Rough figures, taken from calculations and perturbed at random

1. monoclinic HfO2, lutetium-titanium pair (Lu_Hf–Ti_Hf): approximate HSE06 hybrid DFT E_b (positive if bound) for neutral defects 0.31 eV